Surrogate-model predictions for known or invented materials (not first-principles results).

With ML-r²SCAN, we obtain for trigonal Am1 K1 O8 S2 [P-3, no. 147] a hole effective mass in the ab plane of 25.7 m₀. Calculations on amorphous Si0.59Ca0.28Hf0.13O1.72 with ML-r²SCAN+rVV10 (remark: a learned potential made the glass) yield a mean bond length ⟨d⟩ of 1.972 angstrom. Calculations on tetragonal Ba1 H2 O4 Si1 [I-42d, no. 122] with ML-HSE yield an estimated band gap with SOC of 6.58 eV. Calculations on MnZn2 [Cmmm] with ML-r²SCAN yield an ε_1 at 633 nm of -5.6. Calculations on monoclinic C10H12BrN5O3 [P21, no. 4] with ML-r²SCAN+rVV10 shifted to the HSE06 gap yield a refractive index at 589 nm of 1.80. Calculations on cubic Ag3 Au3 In6 Sc3 Yb1 [F-43m, no. 216] with ML-r²SCAN yield an interband part of Im ε(ω) at a photon energy of 1.25 eV of 31.7. With ML-r²SCAN + spin-orbit coupling, we obtain for monoclinic Be3 Br2 Li5 N3 [C2/m, no. 12] an electronic band gap at the r2SCAN+SOC level of 3.56 eV. With ML-r²SCAN, we obtain for Sr10Mg5W4MoO30 [I4/m] a hole effective mass in the ab plane of 3.6 m₀.